Surrogate-model predictions

wurtzite GaN, H atom at an interstitial site beside an extra, interstitial Ga atom
functional: surrogate HSE06
remark: shallow levels aren't counted
charge transition level (+4/+2) below the conduction band minimum: 2.29 eV

fluorite CaF2, I_F-Cl_i complex
functional: estimated HSE06
remark: shallow levels aren't counted
energy of the -1/-2 transition below the conduction band bottom: 0.08 eV

2H-WSe2 (P63/mmc), Cl at a site normally held by Se with a single Ag atom replacing W as its nearest neighbour
functional: ML-HSE06
remark: shallow levels aren't counted
E_C − ε(0/-1): 0.89 eV

quartz-type GeO2, interstitial C atom with substitutional Hf on the Ge site as its nearest neighbour
functional: estimated HSE06
remark: shallow levels aren't counted
charge transition level (+1/0) below the conduction band minimum: 2.13 eV

2H-WS2, Cu substituting for W with substitutional Mo on the W site as its nearest neighbour
functional: surrogate HSE06
remark: shallow levels aren't counted
depth of the -1/-2 level below the CBM: 0.75 eV

diamond-cubic Ge, nearest-neighbor pair of an O interstitial and a Zn_Ge substitution
functional: ML-estimated HSE06
remark: shallow levels aren't counted
-1/-2 transition level relative to the CBM (downward): 0.65 eV

wurtzite AlN, Ca on Al's site next to interstitial Li
functional: estimated HSE06
remark: shallow levels aren't counted
charge transition level (+2/+1) below the conduction band minimum: 5.56 eV

rhombohedral LaAlO3, Ga in place of one La atom next to a missing La atom
functional: ML-HSE06
remark: shallow levels aren't counted
distance of the -3/-5 level below the conduction band: 0.28 eV